These calculated values have been blurred a little, so none is exact

* tetragonal GeO2, F atom occupying an O site next to a H atom at an interstitial site: approximate HSE06 (remark: at or just beyond a band edge in HSE06) CBM-referenced depth of ε(+2/0) -0.28 eV
* α-Al2O3 (space group R-3c), nearest-neighbor pair of an O interstitial and La at an Al site: approximate HSE06 ε(+2/+1) measured down from the conduction band edge 8.34 eV
* wurtzite GaN, substitutional In on the Ga site as a nearest neighbour of a single Ga vacancy: approximate HSE06 (remark: In_Ga–v_Ga(+1) can rearrange into a lower defect; In_Ga–v_Ga can rearrange into a lower defect) +1/0 thermodynamic level below the CBM 2.35 eV
* polar orthorhombic HfO2 (space group Pca21), complex of carbon on the oxygen site and strontium on the hafnium site: approximate HSE06 ε(+1/0) measured down from the conduction band edge 2.06 eV
* monoclinic ZrO2, first-neighbour pair formed by Mg occupying one Zr site and Nb on the Zr sublattice: approximate HSE06 charge transition level (-2/-3) below the conduction band minimum 0.41 eV
* zinc-blende GaP (space group F-43m), H_i-H_i complex: approximate HSE06 (remark: at or just beyond a band edge in HSE06) +2/0 transition level relative to the CBM (downward) 1.92 eV
* diamond cubic Si, Te_Si-F_i pair: approximate HSE06 CBM-referenced depth of ε(+1/0) 0.01 eV